At the ML-r2SCAN meta-GGA level, SrAsF₆ (space group No. 132) shows a hole effective mass of 8.6 mₑ.
At the ML-r2SCAN meta-GGA level, NiAgZn₆ (space group No. 123) shows a modulus of rigidity (G) of 38.2 GPa.